# Machine-learning estimates for known or invented materials

[ML-r²SCAN] PtRu₂Ir₆Al₄Sr₂ (Cmcm): ω_p = 3.03 eV
[ML-r2SCAN+rVV10] Li2Ba4Cd3P6 (Cmcm): formation energy per atom = -0.98 eV/atom
[ML-r²SCAN] Ga₄As₃N (P-43m): mean linear CTE at room temperature = 6.9 ppm/°C
[ML-r2SCAN+rVV10] Ru (10-10)/1L phosphorene contact: unrelaxed W_sep = 5.21 J/m2
[ML-r2SCAN and r2SCAN+rVV10] GeTeS (P21/c): static k value = 10.1
[ML-r2SCAN+rVV10] Bi₂Sn₃Co₅Ta₅Te₁₀S₁₅ (P-1): formation energy per atom = -0.60 eV/atom
[ML-r2SCAN+rVV10] In₁₃H₉P₅O₂ (P-1): hole effective mass = 1.43 m_e
[ML-r²SCAN] amorphous HfScOxNy (Hf:Sc = 83:17, O:N = 95:5) (remark: a learned potential made the glass): static dielectric constant ε_0 = 20.1
[ML-r2SCAN with HSE06 band edges] distrontium silicide (Sr₂Si) (Pnma), V_Sr center, in the growth environment that most promotes this defect (remark: further charges may be stable): E_form (E_F at midgap) = 1.93 eV
[ML-r²SCAN] Sn₃Ir₃HfSc₂ (Amm2): predicted E_gap = 0.00 eV
[ML-r2SCAN+rVV10] amorphous Hf₀.₅₃Y₀.₂₄Zr₀.₂₃O₁.₈₈ (remark: a learned potential made the glass): formation energy relative to the pure elements = -3.76 eV/atom
[ML-HSE06 + spin-orbit coupling] Al₀.₉₃₇₅Ga₀.₀₆₂₅As₀.₁₈₇₅P₀.₈₁₂₅–In₀.₂₅Al₀.₄₃₇₅Ga₀.₃₁₂₅As₀.₅P₀.₅ heterointerface on GaAs(001) (remark: this method failed a lab check): valence-band offset (Al₀.₉₃₇₅Ga₀.₀₆₂₅As₀.₁₈₇₅P₀.₈₁₂₅ minus In₀.₂₅Al₀.₄₃₇₅Ga₀.₃₁₂₅As₀.₅P₀.₅) = -0.34 eV
[ML-r2SCAN with HSE06 band edges] Mo₂B/Si (100) metal-semiconductor junction, with C segregation (remark: this method failed a lab check): electron Schottky barrier = 0.51 eV
[ML-r²SCAN] VBi₃O₇ (1-10) surface (P-1): IP = 5.84 eV
[ML-r2SCAN+rVV10 with HSE06 band edges] cubic Cu (111) on top of orthorhombic Cd₂GeAs₄ (100) (remark: this method failed a lab check): electron Schottky barrier = 0.51 eV
[ML-r2SCAN+rVV10] amorphous Ga₅₆Se₄₄ (remark: a learned potential made the glass): density = 4.99 g/cm3
[ML-r²SCAN] AgVLa₂N (P4/mmm): predicted E_gap = 0.00 eV
[ML-HSE06] Ga4TiO8 (C2/m), (20-1) surface, from the bulk band edges: IP = 9.97 eV
[ML-r2SCAN+rVV10 with HSE06 band edges] Tl (0001)/1L Bi₂Se₃ contact (remark: this method failed a lab check): electron Schottky barrier = -0.89 eV
[ML-HSE06 + spin-orbit coupling] In₀.₆₈₇₅Ga₀.₃₁₂₅As₀.₈₁₂₅Sb₀.₁₈₇₅–In₀.₃₇₅Ga₀.₆₂₅As₀.₄₃₇₅Sb₀.₅₆₂₅ heterointerface on AlP₀.₃₁₂₅Sb₀.₆₈₇₅(110) (remark: this method failed a lab check): conduction-band offset (In₀.₃₇₅Ga₀.₆₂₅As₀.₄₃₇₅Sb₀.₅₆₂₅ minus In₀.₆₈₇₅Ga₀.₃₁₂₅As₀.₈₁₂₅Sb₀.₁₈₇₅) = 0.39 eV
[ML-r2SCAN+U] Sr2YMnO5 (Pmma), at 300 K: lattice contribution to thermal conductivity in the isotopically pure limit = 3.6 W m⁻¹ K⁻¹
[ML-r²SCAN] Ga₃Cu₃Ti₂ (014) surface (Pmmm): γ_surf = 1.68 J/m2
[ML-r²SCAN] K2LiVO4 (Cmc21), temperature: 300: κ_L (avg., isotopically pure, 300 K, r2SCAN-BTE) = 0.96 W m⁻¹ K⁻¹
[ML-r²SCAN] TlFeF₆ (P-1) (remark: without LO-TO splitting): highest-frequency Γ mode without LO–TO splitting = 568 1/cm